Estimates for ideal, clean interfaces

| Compound | Method | Remark | Interfacial work of separation [J/m²] |
|---|---|---|---|
| F-43m GaN(110) with a Cmcm TaB(010) overlayer | ML-r2SCAN+rVV10 | this method failed a lab check: work of separation | 4.11 |
| P63/mmc Tm(0001) with a R-3m PtCoO2(01-12) overlayer | ML-r2SCAN+rVV10 | - | 4.72 |
| Pm-3m TaIr3(111) with a Fddd TiSi2(001) overlayer | ML-r2SCAN+rVV10 | - | 5.13 |
| P4/nmm TaMoN(001) with a Pm-3m TiRu(100) overlayer | ML-r2SCAN+rVV10 | - | 4.2 |
| Pm-3m FeNi3(100) with a Pnma NiSi(011) overlayer | ML-r2SCAN+rVV10 | - | 3.87 |
| P42/mnm TaO2(100) on P21/c MoO2(010) | ML-r2SCAN+rVV10 | - | 3.05 |
| P42/mnm Ti2N(111) with a P42/mnm IrO2(101) overlayer | ML-r2SCAN+rVV10 | - | 5.55 |
| P63/mmc CuAlO2(11-20) with a P-6m2 WC(11-20) overlayer | ML-r2SCAN+rVV10 | this method failed a lab check: work of separation | 2.53 |
| R-3c LaCuO3(11-20) with a Fm-3m NbN(100) overlayer | ML-r2SCAN+rVV10 | - | 4.44 |
| F-43m SiGe(110) on R-3m LiCoO2(10-14) | ML-r2SCAN+rVV10 | - | 1.35 |
| I4/mmm Rb2HgO2(001) with a Pm-3m HoMg(100) overlayer | ML-r2SCAN+rVV10 | this method failed a lab check: work of separation | 0.97 |
| I41/a CaZnF4(001) with a Cm AlGa3N4(010) [wurtzite (11-20)] overlayer | ML-r2SCAN+rVV10 | - | 2.14 |
| R-3m AgScO2(01-12) with a Pa-3 RuTe2(100) overlayer | ML-r2SCAN+rVV10 | - | 0.64 |
| Pnma Cr3C2(100) with a Cmcm ZrSi2(010) overlayer | ML-r2SCAN+rVV10 | - | 4.34 |
| P-3m1 Ni2In3(01-11) on Pm-3m NiAl(110) | ML-r2SCAN+rVV10 | - | 2.33 |
| P63/mmc Co(0001) with a Cmcm LaRh(001) overlayer | ML-r2SCAN+rVV10 | - | 2.74 |